## (010) Ca₂NdSi₂HO₇ surface in Pna2₁, from the bulk band edges
ML-r2SCAN results
remark: 4f levels left out
ionization potential: 6.5 eV

## (110) bismuth dioxide surface in Pna2₁, from the bulk band edges
ML-r2SCAN results
ionization potential: 5.8 eV

## (010) CuAl₃O₅ surface in Pmn2₁, from the bulk band edges
ML-HSE06 results
ionization potential: 6.7 eV

## (510) InPaO₄ surface in C2/c, from the bulk band edges
ML-r2SCAN results
ionization potential: 7.0 eV